In place of calculations or measurements, all entries below give a machine-learned model's estimate of what the named method would yield. Some random noise has been added.

Our ML-predicted HSE estimate of the binding energy (neutral pair from neutral constituents, isolated defects minus complex) for the S–Ru complex (S_Si–Ru_i) in silicon-I is 1.2 eV.
Entry for a pair made of a substitutional carbon atom and a substitutional vanadium atom in diamond cubic silicon: ML-predicted HSE complex binding energy (isolated defects minus complex) for neutral pair from neutral constituents = about 1.4 eV.
Entry for the defect in diamond cubic Si (Fd-3m) made by adding an extra aluminum atom between lattice sites to a single Al2V defect: ML-predicted HSE interstitial detachment energy (cost of moving the added interstitial far from the cluster, all species neutral) = 4.0 eV.
Entry for the carbon interstitial held at the dopant-decorated vacancy NV in diamond-cubic Ge: ML-predicted HSE interstitial binding energy (relative to the existing neutral cluster and a distant neutral interstitial, positive if bound) = about 3.73 eV.
In the case of a vacancy decorated with four As on adjacent substitutional sites in diamond cubic Si (Fd-3m, no. 227) after capturing one manganese atom in an interstitial position, the incremental binding energy (separate cluster and interstitial minus the combined complex, all neutral) from ML-predicted HSE is about 1.5 eV.
Estimated interstitial detachment energy (cost of moving the added interstitial far from the cluster, all species neutral) for the defect in Si-I made by adding a single hafnium interstitial to a cluster of four P substituted next to a vacancy (ML-predicted HSE): 2.23 eV.
In ML-predicted HSE, the binding energy (positive if they attract) (between neutral defects) associated with B_i–Mg_Si in zincblende Si0.5Ge0.5 (F-43m, cubic, an ordered alloy) is 2.2 eV.
Turning to the Nb_Si–Ta_Si pair in Si, the ML-predicted HSE Eb for neutral pair from neutral constituents (> 0 is attractive) amounts to about 2.83 eV.
Result for In on Si's site next to Re on Si's site in diamond cubic Si (Fd-3m), ML-predicted HSE level, binding energy (positive if they attract) (between neutral defects): about -0.03 eV.
Going by ML-predicted HSE, the complex binding energy (positive means attraction) for neutral pair from neutral constituents for substitutional Ti neighboring a W interstitial defect in diamond-cubic Ge (Fd-3m) should be 2.0 eV.
The ML-predicted HSE functional places the binding energy of the complex (neutral pair from neutral constituents, energy released on pairing) for the Br$_\text{Ge}$-Cu$_\text{Ge}$ associate in zinc-blende Si$_{0.5}$Ge$_{0.5}$ (F$\bar{4}$3m, an ordered alloy) at 2.0 eV.
Within the ML-predicted HSE approximation, the Eb (energy cost of separating the pair) for neutral defects for Fe on Si's site next to Ta on Si's site in diamond cubic Si (Fd-3m) takes the value about 2.51 eV.
This section concerns Ru on Ge's site next to Y on Ge's site in zinc-blende SiGe (F-43m, an ordered alloy), whose pair binding energy for neutral defects (> 0 is attractive) in ML-predicted HSE is 1.26 eV.
With exchange and correlation described by ML-predicted HSE, the trapping energy (energy released when the neutral cluster binds one more neutral interstitial) for oxygen at an interstitial site attached to a dopant-vacancy complex of composition Te3V in diamond-cubic Ge (Fd-3m) is 0.8 eV.
The ML-predicted HSE prediction for the neutral-interstitial binding energy of one gold atom in an interstitial position bound to a monovacancy with two Zn substituted in its first shell in Si is about 4.9 eV.
Here the binding energy (positive if they attract) (between neutral defects) for the Al-O pair (Al_Ge–O_i) in Ge is given by ML-predicted HSE as 1.2 eV.
Based on ML-predicted HSE, the overall binding energy for a monovacancy with two C and two Sb substituted in its first shell in silicon (remark: all defects neutral) is estimated at about 4.4 eV.
